Estimated by a model fitted to DFT

estimated r2SCAN+rVV10 predicts that a film of Sn(100) on Ba₂MgWO₆(111) (remark: this method failed a lab check: work of separation) has an interface separation energy of 0.8 J/m^2.
estimated r2SCAN+rVV10 gives a film of Ag(110) on NaAlF₄(010) (remark: this method failed a lab check: work of separation) an interface separation energy of 0.33 J/m^2.
estimated r2SCAN+rVV10 predicts that a film of Au(100) on Cu₂ZnGeSe₄(001) (remark: this method failed a lab check: work of separation) has an interface separation energy of 1.08 J/m^2.
estimated r2SCAN+rVV10 predicts that a film of rhombohedral Ga₂O₃(0001) on BaAl₂O₄(0001) has an interface separation energy of 2.3 J/m^2.
estimated r2SCAN+rVV10 predicts that a film of MoC(10-10) on RbDyS₂(0001) (remark: this method failed a lab check: work of separation) has an interface separation energy of 0.4 J/m^2.
estimated r2SCAN+rVV10 gives a film of Rh₂P(100) on YSe(100) an interface separation energy of 2.97 J/m^2.
estimated r2SCAN+rVV10 gives a film of CoSi(100) on BaO₂(001) (remark: this method failed a lab check: work of separation) an interface separation energy of 1.96 J/m^2.
estimated r2SCAN+rVV10 gives a film of FePt(001) on Nb₅N₆(10-10) an interface separation energy of 4.4 J/m^2.